Rough figures, taken from calculations and perturbed at random

With approximate HSE06, we obtain for the As–Sc complex (As_{Si}–Sc_{Si}) in 4H-SiC a binding energy (neutral defects, energy cost of separating the pair) of 2.98 eV.
With approximate HSE06, we obtain for the H–H complex (Hᵢ–Hᵢ) in cubic Sc₂O₃ a binding energy (Fermi energy at the conduction band edge, energy cost of separating the pair) of 0.04 eV.
With approximate r2SCAN, we obtain for Sn migration by the interstitial mechanism in SiO2 (P3221) (α-quartz, charge +2) (remark: The lowest form's or the saddle's largest moves, in the smaller cell and then in HSE06, add up to over 0.8 Å, so HSE06's value is less sure) a barrier to migration in the [0 0 1] direction of 0.15 eV.
With approximate HSE06, we obtain for the C–C complex (C_{O}–C_{O}) in ordered Hf₀.₅Zr₀.₅O₂ (Pc, No. 7) (atomically ordered alloy) (remark: a level of C_O–C_O may be missing) a binding energy (Fermi energy at the conduction band edge, energy cost of separating the pair) of -0.6 eV.
Calculations on the In–vacancy complex (In_{Zn}–V_{Se}) in zinc-blende ZnSe (F4̄3m, No. 216) with approximate HSE06 yield a (3+/+) defect level below the bottom of the conduction band of 2.16 eV.
With approximate HSE06, we obtain for the N–Y complex (N_{O}–Y_{Hf}) in ferroelectric orthorhombic HfO₂ a binding energy (N_{O}• + Y_{Hf}′ → (N_{O}–Y_{Hf})×, energy cost of separating the pair) of 0.01 eV.
Calculations on the Mo–N complex (Mo_{In}–N_{O}) in bixbyite In₂O₃ (Ia3̄, No. 206) with approximate HSE06 (remark: the host may rearrange around Mo_In–N_O(+7); Mo_In–N_O(+7) may not be converged; the host may rearrange around Mo_In–N_O(+4)) yield a (7+/4+) defect level above the top of the valence band of 0.29 eV.
Calculations on the vacancy–H complex (V_{Ge}–Hᵢ) in tetragonal GeO₂ with approximate HSE06 (remark: the host may rearrange around v_Ge–H_i(0); v_Ge–H_i can rearrange into a lower defect; the host may rearrange around v_Ge(-1); v_Ge can rearrange into a lower defect) yield a binding energy (V_{Ge}′ + Hᵢ• → (V_{Ge}–Hᵢ)×, energy cost of separating the pair) of 2.58 eV.